Properties predicted by machine learning for real and hypothetical materials.

We ran ML-r²SCAN+rVV10 with HSE06 band edges on Pd(111) on CaZrO3(001) (orthorhombic perovskite structure) and found that its Schottky barrier Φn is 2.52 eV.

When Mo on Ho's site in Ho2TiFeO6 [Ibca] is calculated with ML-DD-RSH-CAM (remark: further charges may be stable; 4f levels left out), the transition level ε(0/-) measured from the VBM is 3.20 eV.

When MgS(100) (Fm3̄m) grown on RuO₂(110) (Fm3̄m) is calculated with ML-r²SCAN+rVV10 with HSE06 band edges, the valence band offset of MgS with respect to RuO₂ is 0.51 eV.

We ran ML-r²SCAN on Nb₃Ga on a Si(111) substrate, with Ga segregation and found that its interface energy is 0.17 J m⁻².

We ran ML-r²SCAN on the (100) surface of BaSn13 [Fm-3c] and found that its workfunction is 4.01 eV.

We ran ML-RPBE on the (121) surface of ScAg8In [P4/m] and found that its OH adsorption energy using the revised PBE functional of Hammer, Hansen and Nørskov is -1.03 eV.

We ran ML-r²SCAN+rVV10 on the (100) surface of HgFe2O4 [Fd-3m] and found that its ionization potential (IP) is 5.54 eV.

When SrGa₂Te₄(010) (Cccm) deposited on YOF(0001) (R3̄m) is calculated with ML-r²SCAN+rVV10 (remark: this method failed a lab check), the separation work is 0.34 J m⁻².

We ran ML-r²SCAN on WBO₄ [I4₁/amd] and found that its shear modulus is 145 GPa.

We ran ML-r²SCAN on the (111) surface of LiTa3O3 [Pm-3m] and found that its surface formation energy is 1.51 J m⁻².

When the (100) surface of CsLa3Mg2 [Cmcm] is calculated with ML-r²SCAN, the workfunction is 2.16 eV.

We ran an ML model of the study of adsorption in HSE06 (starting from r²SCAN+rVV10's structures) on the LaP₃ (0001) surface [R3̄m] and found that its E_ads of CH₃ (HSE06) is 0.76 eV.